Q: What does ML-r²SCAN shifted to the HSE06 gap give for Na15Te2S3N5O15 in Pm?
A: The optical birefringence at 589 nm is 0.116.

Task: estimate the ML-r²SCAN+rVV10 shifted to the HSE06 gap result for Ba8BrSb5 in I-4.
Answer: optical birefringence at 589 nm 0.204

Task: estimate the ML-r²SCAN shifted to the HSE06 gap result for AlAsGe2In2Li2 in Cc.
Answer: optical birefringence at 589 nm 0.46

Q: What does ML-r²SCAN shifted to the HSE06 gap give for AlAu2InTe4 in I222?
A: The optical birefringence at 589 nm is 0.44.

Q: What does ML-r²SCAN+rVV10 shifted to the HSE06 gap give for Ge6H4BrPO in P21/c?
A: The optical birefringence at 589 nm is 0.45.

Q: What does ML-r²SCAN shifted to the HSE06 gap give for Ag3Cr3S8Te4Ti3 in P21?
A: The optical birefringence at 589 nm is 0.53.

Task: estimate the ML-r²SCAN shifted to the HSE06 gap + spin-orbit coupling result for F4HgMn in I41md.
Answer: optical birefringence at 589 nm 0.050

Task: estimate the ML-r²SCAN shifted to the HSE06 gap result for Ca2O5Sb2 in Pnma.
Answer: optical birefringence at 589 nm 0.188

Q: What does ML-r²SCAN+rVV10 shifted to the HSE06 gap give for CaCl6IrTl in P312?
A: The optical birefringence at 589 nm is 0.0168.

Q: What does ML-r²SCAN shifted to the HSE06 gap + spin-orbit coupling give for Al2Ca2La3Te14Y3 in P63?
A: The optical birefringence at 589 nm is 0.078.

Task: estimate the ML-r²SCAN+rVV10 shifted to the HSE06 gap result for C15H15Br2Cu2N3O3 in P-1.
Answer: optical birefringence at 589 nm 0.59

Task: estimate the ML-r²SCAN+U shifted to the HSE06 gap result for CrMn3O6 in P1.
Answer: optical birefringence at 589 nm 0.70

Q: What does ML-r²SCAN+U+rVV10 shifted to the HSE06 gap give for Cd5Cl12Cu in C2/m?
A: The optical birefringence at 589 nm is 0.075.

Task: estimate the ML-r²SCAN+rVV10 shifted to the HSE06 gap result for Al2F2H8O6P2 in C2/c.
Answer: optical birefringence at 589 nm 0.042

Q: What does ML-r²SCAN+rVV10 shifted to the HSE06 gap give for Cs3I11Na2 in P21/c?
A: The optical birefringence at 589 nm is 1.53.

Task: estimate the ML-r²SCAN shifted to the HSE06 gap result for BaLa4O15Ti4 in P3c1.
Answer: optical birefringence at 589 nm 0.093

Q: What does ML-r²SCAN+rVV10 shifted to the HSE06 gap give for C21H14ISrN2 in P21?
A: The optical birefringence at 589 nm is 0.59.

Q: What does ML-r²SCAN shifted to the HSE06 gap give for I3NdO9 in P21/c?
A: The optical birefringence at 589 nm is 0.110.

Q: What does ML-r²SCAN+rVV10 shifted to the HSE06 gap give for Ge4Pb9S16Sr3 in Pc?
A: The optical birefringence at 589 nm is 0.26.

Q: What does ML-r²SCAN+U+rVV10 shifted to the HSE06 gap give for NH4Ag(HCO2)Cl2 in C2/c?
A: The optical birefringence at 589 nm is 0.200.

Task: estimate the ML-r²SCAN+rVV10 shifted to the HSE06 gap result for AsBrSe in Pmmn.
Answer: optical birefringence at 589 nm 1.95

Q: What does ML-r²SCAN+U shifted to the HSE06 gap give for Cr3Fe(PO4)4 in Pm?
A: The optical birefringence at 589 nm is 0.109.

Q: What does ML-r²SCAN shifted to the HSE06 gap give for GaHoO6Te in P312?
A: The optical birefringence at 589 nm is 0.035.

Q: What does ML-r²SCAN+rVV10 shifted to the HSE06 gap give for C10H8F2N2Pb in C2/c?
A: The optical birefringence at 589 nm is 0.36.